Surrogate-model predictions

crystal	symmetry	case	theory	migration barrier [eV]
monoclinic hafnium dioxide	P21/c	interstitial vanadium diffusion, +1 charge state	estimated HSE06	2.76
3C-carborundum	F-43m	diffusion of the Bi(C)-V(C) complex, +2 charge state	ML-HSE06	7.34
bixbyite scandium(III) oxide	Ia-3	interstitial platinum (Pt(i)) diffusion, +2 charge state	ML-HSE06	1.94
corundum aluminium oxide	R-3c	interstitial carbon (C(i)) diffusion, +2 charge state	surrogate HSE06	2.88